ML-r2SCAN with HSE06's shift predicts that glassy Sb29S51Se20 (remark: a learned potential made the glass; this method failed a lab check) has an estimated Tauc gap of 1.49 eV.
ML-r2SCAN with HSE06's shift predicts that amorphous Zr62Lu38 oxide (remark: a learned potential made the glass; this method failed a lab check) has an estimated Tauc gap of 5.19 eV.